| formula | symmetry | theory | interband ε<sub>2</sub> at 1.25 eV |
|---|---|---|---|
| La<sub>8</sub>Sc<sub>2</sub>Ga<sub>2</sub>Ag<sub>4</sub>Sn | Pmn2<sub>1</sub> | ML-r²SCAN | 32.7 |
| Ti<sub>17</sub>Mn<sub>12</sub>HgMo<sub>4</sub> | P4/mmm | ML-r²SCAN | 32.7 |
| Pt<sub>8</sub>SiSb<sub>2</sub> | C2/m | ML-r²SCAN | 35.6 |
| ScZrPtCu | P-3m1 | ML-r²SCAN | 27.6 |
| Ca2Pt5Ge2 | P4/mmm | ML-r²SCAN | 37.8 |
| ScPt4Sn2 | R-3m | ML-r²SCAN | 27.2 |
| Ta<sub>2</sub>Nb<sub>2</sub>Rh<sub>3</sub> | R-3m | ML-r²SCAN | 43.2 |
| La<sub>5</sub>PdAu<sub>4</sub> | P4/mmm | ML-r²SCAN | 14.7 |
| Ac4NiS3 | P2/c | ML-r²SCAN | 14.2 |
| CaY2Cu3 | R-3 | ML-r2SCAN+rVV10 | 15.5 |
| SnNi$_2$GaUNd | No. 12 | ML-r²SCAN | 28.0 |
| Ca<sub>2</sub>HfAu<sub>6</sub> | Imm2 | ML-r²SCAN | 22.3 |
| Y5HfTi3Rh | R3 | ML-r²SCAN | 30.9 |
| Sr<sub>2</sub>Zn<sub>2</sub>InSn<sub>3</sub>Sb<sub>2</sub> | P-42m | ML-r²SCAN | 14.8 |
| TbPd2Ga2 intermetallic | I4/mmm, no. 139 | ML-r²SCAN | 20.5 |
| Pd<sub>2</sub>PtGe | P6<sub>3</sub>/mmc | ML-r²SCAN | 31.0 |